According to ML-r2SCAN, MgZn₂As₂ (P3̄m1) (at 300 K) has an isochoric heat capacity of 2.09 MJ/(m³ K).
At the ML-r2SCAN level, Ag₂CdAl₂S₅ (P4̄2m) (at 300 K) shows an isochoric heat capacity of 1.65 MJ/(m³ K).
At the ML-r2SCAN level, Hf3TiB4O14 (C2/m) (at 300 K) shows an isochoric heat capacity of 2.74 MJ/(m³ K).
At the ML-r2SCAN level, AuGaSiO₅ (P2/m) (at 300 K) shows an isochoric heat capacity of 2.34 MJ/(m³ K).
According to ML-r2SCAN, SrSi₂O₅ (C2/c) (at 300 K) has an isochoric heat capacity of 2.28 MJ/(m³ K).
According to ML-r2SCAN+U, SrV₃S₈ (P1̄) (at 300 K) has an isochoric heat capacity of 1.74 MJ/(m³ K).
According to ML-r2SCAN, ordered Mg₀.₈Zn₀.₂O (Cmmm) (at 300 K) has an isochoric heat capacity of 3.37 MJ/(m³ K).
At the ML-r2SCAN level, K₂ZnGe₂O₆ (C222₁) (at 300 K) shows an isochoric heat capacity of 2.10 MJ/(m³ K).
According to ML-r2SCAN+U, LiCr₂F₆ (P4₂nm) (at 300 K) has an isochoric heat capacity of 2.96 MJ/(m³ K).
At the ML-r2SCAN level, CoFe(TeO3)2 (C2/c) (at 300 K) shows an isochoric heat capacity of 2.43 MJ/(m³ K).
At the ML-r2SCAN+rVV10 level, Ge₈Se₇O (P1̄) (at 300 K) shows an isochoric heat capacity of 1.70 MJ/(m³ K).
According to ML-r2SCAN, Rb₂TiO₃ (Cmce) (at 300 K) has an isochoric heat capacity of 1.74 MJ/(m³ K).
According to ML-r2SCAN, ScTlGeO5 (P212121) (at 300 K) has an isochoric heat capacity of 2.48 MJ/(m³ K).
At the ML-r2SCAN level, BaLa₂ZnSe₅ (I4/mcm) (at 300 K) shows an isochoric heat capacity of 1.47 MJ/(m³ K).
At the ML-r2SCAN level, Hf3O3As2 (Cm) (at 300 K) shows an isochoric heat capacity of 2.15 MJ/(m³ K).
At the ML-r2SCAN level, CuZrTaS₅ (F4̄3m) (at 300 K) shows an isochoric heat capacity of 1.77 MJ/(m³ K).
At the ML-r2SCAN level, ordered Ga₀.₂In₀.₈Sb (Imm2) (at 300 K) shows an isochoric heat capacity of 1.18 MJ/(m³ K).
According to ML-r2SCAN+U, Sr4NiO6 (R-3c) (at 300 K) has an isochoric heat capacity of 2.44 MJ/(m³ K).
According to ML-r2SCAN+U, Cs₂Co₃V₂O₈(OH)₂ (C2/m) (at 300 K) has an isochoric heat capacity of 2.16 MJ/(m³ K).
At the ML-r2SCAN+U level, CoMn₂O₅ (Cmcm) (at 300 K) shows an isochoric heat capacity of 2.90 MJ/(m³ K).
According to ML-r2SCAN+rVV10, ordered CuIn₀.₅Ga₀.₅TeSe (C2) (at 300 K) has an isochoric heat capacity of 1.54 MJ/(m³ K).
According to ML-r2SCAN, Pb₇Cr₈PoO₃₂ (P1) (at 300 K) has an isochoric heat capacity of 2.09 MJ/(m³ K).
At the ML-r2SCAN+rVV10 level, Na₆AlSb₃ (P2₁/m) (at 300 K) shows an isochoric heat capacity of 1.47 MJ/(m³ K).
According to ML-r2SCAN, CaSnN₂ (I4̄2d) (at 300 K) has an isochoric heat capacity of 1.99 MJ/(m³ K).
According to ML-r2SCAN+rVV10, Li₃SI (P2₁/m) (at 300 K) has an isochoric heat capacity of 1.71 MJ/(m³ K).
According to ML-r2SCAN+U, PbZnNiF6 (P-31c) (at 300 K) has an isochoric heat capacity of 2.55 MJ/(m³ K).
According to ML-r2SCAN+U, Cs2Co2Mo3O12 (P212121) (at 300 K) has an isochoric heat capacity of 1.85 MJ/(m³ K).
At the ML-r2SCAN+U level, Sn₂(SO₃)F₂ (Pnma) (at 300 K) shows an isochoric heat capacity of 1.97 MJ/(m³ K).
According to ML-r2SCAN+rVV10, Ca₂ZrS₄ (Pbam) (at 300 K) has an isochoric heat capacity of 1.67 MJ/(m³ K).
At the ML-r2SCAN level, La₂Se₂S (C2/m) (at 300 K) shows an isochoric heat capacity of 1.30 MJ/(m³ K).
At the ML-r2SCAN level, NiB₃₆N₃₆ (C2/m) (at 300 K) shows an isochoric heat capacity of 1.97 MJ/(m³ K).
At the ML-r2SCAN+rVV10 level, Ba2Ge4Te3Se7 (F-43m) (at 300 K) shows an isochoric heat capacity of 1.23 MJ/(m³ K).